These calculated values have been blurred a little, so none is exact.

The band offset shift (Si − Si0.75Ge0.25) for the O interstitial at the interface between the Si layer and the underlying Si0.75Ge0.25(001) (1.66·10¹⁴ at./cm²) (remark: the alloy is an ordered stand-in; a nearly equal site gives another shift), according to approximate HSE06, is -0.08 eV.
Approximate HSE06 | the vacancy–hydrogen complex (V_Mg–H_i) in MgO | pair binding energy (energy released on pairing) for neutral defects | about 7.13 eV
For oxygen interstitial migration in AlN (q=-2), the (0 0 1) in-plane migration barrier at the approximate r²SCAN level of theory is about 1.36 eV.
For the pair binding energy (energy released on pairing) for Ti_Zr⁰ + V_O²⁺ ⇌ (Ti_Zr-V_O)²⁺ of the titanium–vacancy complex (Ti_Zr–V_O) in m-ZrO2, approximate PBE0 yields 0.00 eV.
Our approximate r²SCAN estimate of the dopant energy difference (Si0.5Ge0.5 interior minus Ge interior) for substitutional Pb on Ge or Si sites at the Si0.5Ge0.5/Ge(001) interface (1.55·10¹⁴ at./cm²) (remark: the alloy is an ordered stand-in) is 0.1 eV.
For the (2+/+) double donor level above the valence band of the vacancy–vacancy complex (V_Hf–V_O) in m-HfO2 (remark: the host may rearrange around v_Hf–v_O(+2); a lower state of v_Hf–v_O(+2) may be missing; the host may rearrange around v_Hf–v_O(+1)), approximate HSE06 yields 0.9 eV.
Evaluating the free energy of grain boundary segregation for the Nb impurity in Mo at T = 500 K with approximate r²SCAN gives about -0.31 eV.
Next is the vanadium–vacancy pair moving on the molybdenum sublattice in Mo, where approximate r²SCAN puts the Arrhenius activation energy for diffusion at about 5.0 eV.
